Compound, Space group, System, Method, Remark, Result
MgF₂(101)/CaNb₂O₆(100) interface, -, -, ML-r2SCAN+rVV10 with HSE06 band edges, -, valence offset (film less substrate) -3.6 eV
LaScO₃/La₀.₅Y₀.₅Al₀.₅Lu₀.₅O₃ heterostructure (substrate: Ca₀.₅Pb₀.₅Zr₀.₅Sn₀.₅O₃(001)), -, -, an ML model of a dielectric-dependent hybrid + spin-orbit coupling, this method failed a lab check, hole barrier from the first layer into the second -0.2 eV
monoclinic PbO₂NH₈I₂Br, "C2/c, No. 15", -, ML-optB86b-vdW, -, energy of formation -0.7 eV per atom
Ag4Au3, Immm, -, ML-r2SCAN, -, bulk modulus 123 GPa
"CoGe(001) contact on MgCN₂(011̄2), lattice match 2", -, -, ML-r2SCAN+rVV10 with HSE06 band edges, this method failed a lab check, electron barrier 2.3 eV
TiFe/InP(110), -, -, ML-r2SCAN with HSE06 band edges, this method failed a lab check, electron barrier 0.3 eV
orthorhombic calcium yttrium telluride (CaY₂Te₄), "Pnma, No. 62", temperature: 300, ML-r2SCAN, -, mean lattice thermal conductivity with one isotope of each element at 300 K by the Boltzmann equation in r2SCAN 1.6 W/(m K)
tetragonal Ba-Sc-Sn compound BaScSn₃, "I4mm, No. 107", -, ML-PBEsol + spin-orbit coupling, -, resistivity at 300 K 38 μΩ cm
AgW3O9F, Cc, -, ML-r2SCAN, -, energy of formation -2.1 eV per atom
non-crystalline IZO (Zn:In = 61:39), -, -, ML-r2SCAN+rVV10, a learned potential made the glass, formation energy -1.6 eV/atom
Zr4Ni2N, Fd-3m, (110) surface, ML-RPBE, -, adsorption energy of CO by RPBE -2.5 eV
"non-crystalline Si-Te-Ge (25 at.% Te and 8 at.% Ge, balance Si)", -, -, ML-r2SCAN, a learned potential made the glass, static dielectric constant 15
two-layer ScOBr slab, -, -, ML-r2SCAN+rVV10, this method failed a lab check, work of separation 0.21 J/m²
orthorhombic sodium silver zirconium selenide (NaAgZrSe₃), "Cmcm, No. 63", -, ML-r2SCAN, -, estimated band gap 0.7 eV
cubic molybdenum gallium silicide (Mo₆GaSi), "Pm3̄, No. 200", (201) surface plane, ML-RPBE, -, adsorption energy of C by RPBE 1.4 eV
Pnma Cr3C(010) on I-42d ZnGeP2(110), -, -, ML-r2SCAN+rVV10 with HSE06 band edges, this method failed a lab check, electron barrier 1.0 eV